Machine-learning estimates, not calculations

ML-r²SCAN+rVV10 predicts that a film of cubic ScPtSb(110) on cubic FeSi(110) has a work of separation of 3.23 J/m².
ML-r²SCAN+rVV10 gives a film of SiC(100) (F-43m) on hexagonal LaSeF(0001) a work of separation of 2.11 J/m².
ML-r²SCAN+rVV10 predicts that a film of cubic YH2(111) on cubic CdTe(111)A (remark: this method failed a lab check: work of separation) has a work of separation of 0.78 J/m².
ML-r²SCAN+rVV10 gives a film of tetragonal NbP(001) on γ-Ni(110) a work of separation of 4.45 J/m².
ML-r²SCAN+rVV10 predicts that P2/c ScTaO4(110) on I-42d CuBS2(101) has a work of separation of 0.83 J/m².
ML-r²SCAN+rVV10 predicts that P213 RhSi(110) on Pnma CaZrO3(001) (remark: this method failed a lab check: work of separation) has a work of separation of 1.36 J/m².
ML-r²SCAN+rVV10 gives Fm-3m Cu(100) on C2/c Pd5B2(201) a work of separation of 3.29 J/m².
ML-r²SCAN+rVV10 predicts that a film of face-centered cubic Al(100) on tetragonal XeF2(101) (remark: this method failed a lab check: work of separation) has a work of separation of 3.36 J/m².
ML-r²SCAN+rVV10 gives a film of orthorhombic Ti9Se2(100) on tetragonal Sr2TiO4(110) (remark: this method failed a lab check: work of separation) a work of separation of 2 J/m².
ML-r²SCAN+rVV10 gives a film of bcc Cr(110) on orthorhombic TiSi(110) a work of separation of 3.29 J/m².
ML-r²SCAN+rVV10 predicts that a film of tetragonal Ta2B(001) on hexagonal CuScO2(11-22) (remark: this method failed a lab check: work of separation) has a work of separation of 2.98 J/m².
ML-r²SCAN+rVV10 predicts that a film of tetragonal CuAu(110) on monoclinic Y2SiO5(10-1) (remark: this method failed a lab check: work of separation) has a work of separation of 0.86 J/m².
ML-r²SCAN+rVV10 gives a film of MAX-phase Ti2GaN(0001) on hexagonal PrBr3(10-10) (remark: this method failed a lab check: work of separation) a work of separation of 1.09 J/m².
ML-r²SCAN+rVV10 gives a film of 3C-Ag(111) on cubic CoSi2(111) a work of separation of 2.21 J/m².
ML-r²SCAN+rVV10 predicts that a film of rhombohedral BiAlO3(11-20) on orthorhombic ZnSiN2(010) has a work of separation of 2 J/m².
ML-r²SCAN+rVV10 predicts that a film of body-centered cubic Ta(110) on cubic ScAl3(100) has a work of separation of 3.89 J/m².